Estimates for ideal, clean interfaces

When I4/mmm Mn3Ga(001) on Fd-3m NdPt2(110) is calculated with surrogate r²SCAN+rVV10, the work of separation per unit area is 3.4 J/m².

We ran surrogate r²SCAN+rVV10 on P4/nmm InBi(001) on Fm-3m InTe(100) and found that its work of separation per unit area is 0.4 J/m².

We ran surrogate r²SCAN+rVV10 on a cubic LuS(100)/B2 PrMg(100) stack and found that its work of separation per unit area is 1.83 J/m².

When a rhombohedral Pd20Te7(11-20)/tetragonal PaAs2(001) stack is calculated with surrogate r²SCAN+rVV10, the work of separation per unit area is 1.71 J/m².

We ran surrogate r²SCAN+rVV10 on YB-ended YB2(11−21) covered by Ba(110) (remark: this method has passed no lab check, and failed one on pairs that react) and found that its interface separation energy is 1.72 J/m².

We ran surrogate r²SCAN+rVV10 on a hexagonal TaSi2(10-11)/cubic CdTe(111)B stack (remark: this method failed a lab check: work of separation) and found that its work of separation per unit area is 1.13 J/m².

We ran surrogate r²SCAN+rVV10 on Fddd RuAl2(001) on F-43m InSb(111)A and found that its work of separation per unit area is 1.61 J/m².

We ran surrogate r²SCAN+rVV10 on a cubic Mo3Ga(110)/trigonal Ta2C(10-10) stack and found that its work of separation per unit area is 5.62 J/m².

When Pd(111) on ZrC(001) (rock salt structure) is calculated with surrogate r²SCAN+rVV10 (remark: this method has passed no lab check, and failed one on pairs that react), the interface separation energy is 3.17 J/m².

When an orthorhombic PbCl2(100)/tetragonal K2MgH4(001) stack is calculated with surrogate r²SCAN+rVV10, the work of separation per unit area is 0.22 J/m².

We ran surrogate r²SCAN+rVV10 on a monoclinic Pd5B2(201)/trigonal SrMg2As2(0001) stack (remark: this method failed a lab check: work of separation) and found that its work of separation per unit area is 1.88 J/m².

When P63/mmc Ru(10-10) on Pnma GeS(100) is calculated with surrogate r²SCAN+rVV10 (remark: this method failed a lab check: work of separation), the work of separation per unit area is 2.73 J/m².

When Fm-3m Al(100) on Fm-3m HgF2(110) is calculated with surrogate r²SCAN+rVV10 (remark: this method failed a lab check: work of separation), the work of separation per unit area is 3.74 J/m².

We ran surrogate r²SCAN+rVV10 on an orthorhombic PtSi(011)/α-SrBr2(100) stack (remark: this method failed a lab check: work of separation) and found that its work of separation per unit area is 0.64 J/m².

When a cubic SrF2(111)/trigonal SrZn2P2(0001) stack is calculated with surrogate r²SCAN+rVV10, the work of separation per unit area is 0.91 J/m².

When TaN-ended ε-TaN-structured TaN(11−21) covered by Ag(001) is calculated with surrogate r²SCAN+rVV10 (remark: this method has passed no lab check, and failed one on pairs that react), the interface separation energy is 2 J/m².

When Im-3m W(110) on P-62m Pt2Ge(11-21) is calculated with surrogate r²SCAN+rVV10, the work of separation per unit area is 4.4 J/m².

When a hexagonal Tc(0001)/cubic Na2S(111) stack is calculated with surrogate r²SCAN+rVV10 (remark: this method failed a lab check: work of separation), the work of separation per unit area is 0.58 J/m².

We ran surrogate r²SCAN+rVV10 on a tetragonal Ta3B2(100)/monoclinic AlNbO4(110) stack (remark: this method failed a lab check: work of separation) and found that its work of separation per unit area is 2.43 J/m².

We ran surrogate r²SCAN+rVV10 on Pa-3 PdSb2(100) on Cmcm NiB(010) and found that its work of separation per unit area is 1.64 J/m².

We ran surrogate r²SCAN+rVV10 on a hexagonal MnBi(10-10)/cubic YMg(110) stack and found that its work of separation per unit area is 1.69 J/m².

When Pm-3m TiRe(110) on F-43m TaRuSb(110) is calculated with surrogate r²SCAN+rVV10 (remark: this method failed a lab check: work of separation), the work of separation per unit area is 5.12 J/m².

When P21/c MoO2(10-1) on Fdd2 PtF4(010) is calculated with surrogate r²SCAN+rVV10 (remark: this method failed a lab check: work of separation), the work of separation per unit area is 1.09 J/m².

We ran surrogate r²SCAN+rVV10 on IrSi(011) covered by Zn(0001) (remark: this method has passed no lab check, and failed one on pairs that react) and found that its interface separation energy is 1.99 J/m².